Predictions of a model fitted to DFT for known or invented materials

[ML-HSE06 with spin–orbit coupling] GaN/InxAl1−xN (x = 0.3125), (0001) orientation, at the in-plane lattice constant of ZnO (remark: this method failed a lab check): valence-band offset (GaN minus In0.3125Al0.6875N) = 0.1 eV
[ML-HSE06 with spin–orbit coupling] AlSb/ZnxCd1−xSe (x = 0.5), (110) orientation, at the in-plane lattice constant of GaP (remark: this method failed a lab check): valence-band offset (AlSb minus Zn0.5Cd0.5Se) = 1.5 eV
[ML-HSE06 with spin–orbit coupling] AlAs/AlxGa1−xP (x = 0.25), (001) orientation, at the in-plane lattice constant of GaP (remark: this method failed a lab check): valence-band offset (AlAs minus Al0.25Ga0.75P) = 0.3 eV
[ML-HSE06 with spin–orbit coupling] Ge/GaAs1−xPx (x = 0.375), (001) orientation, at the in-plane lattice constant of Si0.3125Ge0.6875 (remark: this method failed a lab check): valence-band offset (Ge minus GaAs0.625P0.375) = 0.7 eV
[ML-HSE06 with spin–orbit coupling] In0.875Ga0.125As0.4375P0.5625/MgSe on Zn0.875Mg0.125Te(001) (remark: this method failed a lab check): valence-band offset (In0.875Ga0.125As0.4375P0.5625 minus MgSe) = 1.5 eV
[ML-HSE06 with spin–orbit coupling] In0.125Al0.125Ga0.75As0.375Sb0.625/GaAs1−xSbx (x = 0.125), (001) orientation, at the in-plane lattice constant of GaAs0.125P0.875 (remark: this method failed a lab check): valence-band offset (In0.125Al0.125Ga0.75As0.375Sb0.625 minus GaAs0.875Sb0.125) = 0.6 eV
[ML-HSE06 with spin–orbit coupling] In0.75Al0.25As0.375P0.625/InxAl1−xP (x = 0.25), (001) orientation, at the in-plane lattice constant of In0.75Al0.25As (remark: this method failed a lab check): valence-band offset (In0.75Al0.25As0.375P0.625 minus In0.25Al0.75P) = 0.1 eV
[ML-HSE06 with spin–orbit coupling] AlxGa1−xP (x = 0.6875)/InP1−xSbx (x = 0.5), (001) orientation, at the in-plane lattice constant of GaAs (remark: this method failed a lab check): valence-band offset (Al0.6875Ga0.3125P minus InP0.5Sb0.5) = -1.4 eV
[ML-HSE06 with spin–orbit coupling] InP/Cd0.125Mg0.875S0.3125Se0.6875, (001) orientation, at the in-plane lattice constant of InP (remark: this method failed a lab check): valence-band offset (InP minus Cd0.125Mg0.875S0.3125Se0.6875) = 1.3 eV
[ML-HSE06 with spin–orbit coupling] ZnxCd1−xSe (x = 0.375)/InxAl1−xP (x = 0.875), (110) orientation, at the in-plane lattice constant of InP (remark: this method failed a lab check): valence-band offset (Zn0.375Cd0.625Se minus In0.875Al0.125P) = -0.3 eV
[ML-HSE06 with spin–orbit coupling] ZnSe/AlAs, (110) orientation, at the in-plane lattice constant of ZnSe0.9375Te0.0625 (remark: this method failed a lab check): valence-band offset (ZnSe minus AlAs) = -0.5 eV
[ML-HSE06 with spin–orbit coupling] Al0.875Ga0.125As0.9375Sb0.0625/AlP1−xSbx (x = 0.125), (110) orientation, at the in-plane lattice constant of GaAs (remark: this method failed a lab check): valence-band offset (Al0.875Ga0.125As0.9375Sb0.0625 minus AlP0.875Sb0.125) = 0.2 eV
[ML-HSE06 with spin–orbit coupling] GaSb/Hg0.625Cd0.375S0.25Se0.75 on In0.8125Ga0.1875P(001) (remark: this method failed a lab check): valence-band offset (GaSb minus Hg0.625Cd0.375S0.25Se0.75) = 1.1 eV
[ML-HSE06 with spin–orbit coupling] Cd0.0625Mg0.9375S0.75Te0.25/AlxGa1−xAs (x = 0.75), (001) orientation, at the in-plane lattice constant of Si0.25Ge0.75 (remark: this method failed a lab check): valence-band offset (Cd0.0625Mg0.9375S0.75Te0.25 minus Al0.75Ga0.25As) = -0.8 eV
[ML-HSE06 with spin–orbit coupling] GaAs1−xSbx (x = 0.25)/Zn0.9375Mg0.0625S0.3125Se0.6875, (001) orientation, at the in-plane lattice constant of GaAs (remark: this method failed a lab check): valence-band offset (GaAs0.75Sb0.25 minus Zn0.9375Mg0.0625S0.3125Se0.6875) = 1.5 eV
[ML-HSE06 with spin–orbit coupling] Al0.4375Ga0.5625As0.4375Sb0.5625/GaP1−xSbx (x = 0.6875), (001) orientation, at the in-plane lattice constant of Si0.5Ge0.5 (remark: this method failed a lab check): valence-band offset (Al0.4375Ga0.5625As0.4375Sb0.5625 minus GaP0.3125Sb0.6875) = -0.2 eV
[ML-HSE06 with spin–orbit coupling] Al0.5Ga0.5As0.9375Sb0.0625/In0.0625Al0.4375Ga0.5As0.1875P0.8125, (001) orientation, at the in-plane lattice constant of GaAs (remark: this method failed a lab check): valence-band offset (Al0.5Ga0.5As0.9375Sb0.0625 minus In0.0625Al0.4375Ga0.5As0.1875P0.8125) = 0.4 eV
[ML-HSE06 with spin–orbit coupling] In0.25Ga0.75As0.25Sb0.75/Al0.3125Ga0.6875As0.25Sb0.75, (001) orientation, at the in-plane lattice constant of InP (remark: this method failed a lab check): valence-band offset (In0.25Ga0.75As0.25Sb0.75 minus Al0.3125Ga0.6875As0.25Sb0.75) = 0.2 eV
[ML-HSE06 with spin–orbit coupling] AlAs1−xSbx (x = 0.5)/AlxGa1−xSb (x = 0.1875), (001) orientation, at the in-plane lattice constant of In0.375Ga0.625Sb (remark: this method failed a lab check): valence-band offset (AlAs0.5Sb0.5 minus Al0.1875Ga0.8125Sb) = -0.4 eV
[ML-HSE06 with spin–orbit coupling] Zn0.1875Cd0.5625Mg0.25Te/In0.4375Ga0.5625As0.125Sb0.875, (110) orientation, at the in-plane lattice constant of Zn0.0625Cd0.9375Te (remark: this method failed a lab check): valence-band offset (Zn0.1875Cd0.5625Mg0.25Te minus In0.4375Ga0.5625As0.125Sb0.875) = -0.9 eV
[ML-HSE06 with spin–orbit coupling] InxGa1−xAs (x = 0.875)/In0.125Ga0.875As0.125Sb0.875, (001) orientation, at the in-plane lattice constant of InP (remark: this method failed a lab check): valence-band offset (In0.875Ga0.125As minus In0.125Ga0.875As0.125Sb0.875) = -0.7 eV
[ML-HSE06 with spin–orbit coupling] GaAs/HgxZn1−xS (x = 0.6875), (001) orientation, at the in-plane lattice constant of GaAs (remark: this method failed a lab check): valence-band offset (GaAs minus Hg0.6875Zn0.3125S) = 0.7 eV
[ML-HSE06 with spin–orbit coupling] Si1−xSnx (x = 0.09375)/Si0.65625Ge0.28125Sn0.0625, (001) orientation, at the in-plane lattice constant of Si (remark: this method failed a lab check): valence-band offset (Si0.90625Sn0.09375 minus Si0.65625Ge0.28125Sn0.0625) = -0.1 eV
[ML-HSE06 with spin–orbit coupling] Si1−xGex (x = 0.9375)/Si1−xGex (x = 0.25), (001) orientation, at the in-plane lattice constant of Si0.25Ge0.75 (remark: this method failed a lab check): valence-band offset (Si0.0625Ge0.9375 minus Si0.75Ge0.25) = 0.5 eV